Predictions of a model fitted to DFT for real and hypothetical materials:

With ML-r2SCAN+rVV10, we obtain for Zr0.63Al0.27Hf0.1OxNy glass (N/(N+O) = 0.4) (remark: a learned potential made the glass) a Young's modulus of 154 GPa.

Calculations on As24Ge45S22Se9 glass with ML-r2SCAN+rVV10 (remark: a learned potential made the glass) yield a Young's modulus of 41.3 GPa.

With ML-r2SCAN+rVV10, we obtain for Si0.76Hf0.16P0.08O2.04 glass (remark: a learned potential made the glass) a Young's modulus of 67 GPa.

With ML-r2SCAN+rVV10, we obtain for amorphous Ta57Ba31Co12 oxide (remark: a learned potential made the glass) a Young's modulus of 64 GPa.

With ML-r2SCAN+rVV10, we obtain for H7Hf67N26 glass (density 2.336 g/cm³) (remark: a learned potential made the glass) a Young's modulus of 162 GPa.

With ML-r2SCAN+rVV10, we obtain for amorphous Sb74Zn26 oxide (remark: a learned potential made the glass) a Young's modulus of 88 GPa.

With ML-r2SCAN+rVV10, we obtain for Ge0.74B0.26OxNy glass (N/(N+O) = 0.4) (remark: a learned potential made the glass) a Young's modulus of 82 GPa.

Calculations on Hf0.88Sc0.12O1.94 glass with ML-r2SCAN+rVV10 (remark: a learned potential made the glass) yield a Young's modulus of 150 GPa.

Calculations on Sn0.58Hf0.33In0.09O1.955 glass with ML-r2SCAN+rVV10 (remark: a learned potential made the glass) yield a Young's modulus of 133 GPa.

With ML-r2SCAN+rVV10, we obtain for Si0.46Y0.33Zr0.21O1.835 glass (remark: a learned potential made the glass) a Young's modulus of 96 GPa.

With ML-r2SCAN+rVV10, we obtain for W0.39Bi0.36In0.25O2.085 glass (remark: a learned potential made the glass) a Young's modulus of 48.3 GPa.

Calculations on amorphous C48Ge38Ni14 oxide with ML-r2SCAN+rVV10 (remark: a learned potential made the glass) yield a Young's modulus of 42.3 GPa.

With ML-r2SCAN, we obtain for glassy Ca4In55Ni41 (remark: a learned potential made the glass; the modulus is about 15% above a fully relaxed glass's) a Young's modulus of 63 GPa.

With ML-r2SCAN+rVV10, we obtain for Sb12Si47Te35Zr6 glass (remark: a learned potential made the glass) a Young's modulus of 38.1 GPa.

Calculations on Ta0.49Al0.3Pb0.21O1.885 glass with ML-r2SCAN+rVV10 (remark: a learned potential made the glass) yield a Young's modulus of 74 GPa.

With ML-r2SCAN, we obtain for glassy Al32Nb41W27 (remark: a learned potential made the glass; the modulus is about 15% above a fully relaxed glass's) a Young's modulus of 161 GPa.